Surrogate-model predictions

estimated r2SCAN+rVV10 run on Al2SiO5 (101)–TiAl (101) interface (remark: this method failed a lab check: a work of adhesion's change between two substrates) finished: work of separation = 1.2 J/m²
estimated r2SCAN+rVV10 run on FeNi3 (110)/Na (100) interface finished: work of separation = 1.4 J/m²
estimated r2SCAN+rVV10 run on P63/mmc Tl(0001) on Fd-3m LuRh2(111) finished: work of separation = 2.3 J/m²
estimated r2SCAN+rVV10 run on tetragonal ZrO2 (101)/hexagonal BN (0001) interface finished: work of separation = 0.4 J/m²
estimated r2SCAN+rVV10 run on CdTe (100)/Ba2PCl (10-14) interface finished: work of separation = 0.7 J/m²
estimated r2SCAN+rVV10 run on I4/mmm MoSi2(101) on I41md NbAs(103) finished: work of separation = 2.2 J/m²
estimated r2SCAN+rVV10 run on Pm-3m ScPt3(100) on Fm-3m CsH(100) (remark: this method failed a lab check: work of separation) finished: work of separation = 1.6 J/m²
estimated r2SCAN+rVV10 run on Fm-3m Cu(100) on Fddd RuGa2(111) (remark: this method failed a lab check: work of separation) finished: work of separation = 2.9 J/m²
estimated r2SCAN+rVV10 run on RuAl (100)/cubic TaN (100) interface finished: work of separation = 6.3 J/m²
estimated r2SCAN+rVV10 run on Cu2GeTe3 (101)/YB4 (100) interface finished: work of separation = 2.1 J/m²
estimated r2SCAN+rVV10 run on IrO2 (110)/ZnIn2Te4 (001) interface (remark: this method failed a lab check: work of separation) finished: work of separation = 1.4 J/m²
estimated r2SCAN+rVV10 run on Pd3B (001)/TiRu (110) interface finished: work of separation = 4.2 J/m²
estimated r2SCAN+rVV10 run on Pm-3m BaSnO3(110) on R-3m RbDyS2(10-14) finished: work of separation = 1 J/m²
estimated r2SCAN+rVV10 run on HfRu (110)/hexagonal BN (0001) interface (remark: this method failed a lab check: work of separation) finished: work of separation = 0.7 J/m²
estimated r2SCAN+rVV10 run on Ru (10-10)/YZn (110) interface finished: work of separation = 4 J/m²
estimated r2SCAN+rVV10 run on YGe (111)/Y3Ge5 (001) interface finished: work of separation = 1.8 J/m²
estimated r2SCAN+rVV10 run on TbHg (100)/SrNb4O6 (001) interface finished: work of separation = 2.3 J/m²
estimated r2SCAN+rVV10 run on TiN (100)/Nb3B4 (001) interface finished: work of separation = 2.5 J/m²
estimated r2SCAN+rVV10 run on P63/mmc Ta3AlC2(0001) on Fm-3m Rb2Se(111) (remark: this method failed a lab check: work of separation) finished: work of separation = 0.4 J/m²
estimated r2SCAN+rVV10 run on V-ended V3Si (111)–NiAl (110) interface (remark: this method has passed no lab check, and failed one on pairs that react) finished: work of separation = 3.6 J/m²
estimated r2SCAN+rVV10 run on ZrB2 (10-11)/Ta2N (0001) interface finished: work of separation = 4.8 J/m²
estimated r2SCAN+rVV10 run on Fe (110)/Co2Si (001) interface finished: work of separation = 4.2 J/m²
estimated r2SCAN+rVV10 run on Pt (111)/As2O5 (101) interface (remark: this method failed a lab check: work of separation) finished: work of separation = 1.2 J/m²
estimated r2SCAN+rVV10 run on Na (100)/Ca4As2O (101) interface (remark: this method failed a lab check: work of separation) finished: work of separation = 0.6 J/m²
estimated r2SCAN+rVV10 run on Cmcm Hf3AlN(010) on Pnma ZrGe(110) finished: work of separation = 3.1 J/m²
estimated r2SCAN+rVV10 run on NdCd (111)/InSb (100) interface (remark: this method failed a lab check: work of separation) finished: work of separation = 2 J/m²
estimated r2SCAN+rVV10 run on ScSb (100)/TiSi2 (001) [Fddd] interface finished: work of separation = 1.7 J/m²
estimated r2SCAN+rVV10 run on Pm-3m NdZn(100) on Pm-3n W(100) finished: work of separation = 4 J/m²
estimated r2SCAN+rVV10 run on Nb3B4 (001)/RbAlF4 (100) interface (remark: this method failed a lab check: work of separation) finished: work of separation = 0.7 J/m²
estimated r2SCAN+rVV10 run on LaMg2 (111)/Co2FeAl (111) interface finished: work of separation = 3.1 J/m²
estimated r2SCAN+rVV10 run on Ru (0001)/Pt2Si (112) interface finished: work of separation = 3.9 J/m²
estimated r2SCAN+rVV10 run on LaCu2 (10-11)/BAsO4 (100) interface (remark: this method failed a lab check: work of separation) finished: work of separation = 1.9 J/m²